A machine-learned model estimated all of the following values to approximate the stated functional; they are not calculations or measurements. Some random noise has been added.

The ML-HSE functional places the E$_{b}$ for neutral pair from neutral constituents (energy released on pairing) for a vacancy of Si next to interstitial Cu in α-quartz SiO2 (P3221) at 7.1 eV.
This section concerns the vacancy-centred Zn4V cluster in diamond-cubic Ge (#227) with one ruthenium atom in an interstitial position attached, whose capture energy (drop in energy on adding one neutral interstitial to the neutral cluster) in ML-HSE is 1.8 eV.
The ML-r²SCAN prediction for the relaxed film-substrate work of separation of the Sn (100)-on-TiSi2 (010) (C54 structure) interface carrying 13.1 atoms/nm² of silicon (remark: not checked against measurements) is about 0.7 J/m2.
The ML-r²SCAN functional places the segregation energy (energy change on moving the dopant from inside the semiconductor to its most stable interface site) for an extra nickel atom between lattice sites placed at the Cr-on-Si (001) interface (remark: an idealized interface) at -2.5 eV.
Here the binding energy (positive if they attract) (between neutral defects) for a complex of a S-on-Si substitution and an Y-on-Si substitution in zinc-blende Si₀.₅Ge₀.₅ (atomically ordered alloy) is given by ML-HSE as 1.5 eV.
The table lists the ML-HSE association energy for neutral defects (energy released on pairing) for the complex formed by a magnesium-on-silicon substitution and a sulfur-on-germanium substitution in zinc-blende SiGe (chemically ordered alloy) as 3.1 eV.
